Predictions of a model fitted to DFT for known or invented materials.

With ML-DFT (r2SCAN), we obtain for PtNi3ZrHf [P-6, hexagonal] a lowest bare plasma energy over all polarisations of 2.52 eV.
With ML-DFT (r2SCAN), we obtain for Y5AsTe4 [Immm, orthorhombic] a lowest bare plasma energy over all polarisations of 3.67 eV.
With ML-DFT (r2SCAN), we obtain for Mn3IrLa2 [P63/mmc, hexagonal] a lowest bare plasma energy over all polarisations of 1.96 eV.
Calculations on Ti3Rh16C3N2O6 [C2/m] with ML-DFT (r2SCAN) yield a lowest bare plasma energy over all polarisations of 1.58 eV.
With ML-DFT (r2SCAN), we obtain for Pt2Ir [Pnma, orthorhombic] a lowest bare plasma energy over all polarisations of 5.44 eV.
With ML-DFT (r2SCAN), we obtain for YAl2Cu4 [I4/mmm] a lowest bare plasma energy over all polarisations of 4.95 eV.
With ML-DFT (r2SCAN), we obtain for Cu3Pt3Zr2 [R32, rhombohedral] a lowest bare plasma energy over all polarisations of 3.40 eV.
With ML-DFT (r2SCAN), we obtain for CuPd12Y3 [P4/mmm, tetragonal] a lowest bare plasma energy over all polarisations of 2.78 eV.